Rough figures, taken from calculations and perturbed at random.

For the As-on-P substitutional defect at the interface of In0.5Al0.5P on (001)-oriented In0.5Ga0.5P (2D concentration of 1.55×10¹⁴ atoms per cm²), we find the approximate r2SCAN change in band lineup (In0.5Al0.5P minus In0.5Ga0.5P) to be about 0.00 eV.
Density functional theory with approximate HSE06 puts the change in band lineup (InAs minus GaSb) for an interstitial chlorine atom at the interface of InAs grown on (001)-oriented GaSb (2D concentration of 1.33×10¹⁴ atoms per cm²) at about 0.16 eV.
The value we adopt for the approximate r2SCAN change in band lineup (Al0.25Ga0.75N minus GaN) of As in place of N at the interface of Al0.25Ga0.75N on GaN(0001) (0.71×10¹⁴ per cm²) is -0.05 eV.
At the approximate HSE06 level, the change in band lineup (In0.5Al0.5P minus In0.5Ga0.5P) for the O-on-P substitutional defect at the interface of In0.5Al0.5P on (001)-oriented In0.5Ga0.5P (2D concentration of 1.55×10¹⁴ atoms per cm²) is 0.00 eV.
Approximate r2SCAN predicts the change in the band discontinuities (GaAs minus germanium) for interstitial O at the GaAs/Ge(001) interface (2D concentration of 1.55×10¹⁴ atoms per cm²) (remark: a nearly equal site gives another shift) to be about 0.1 eV.
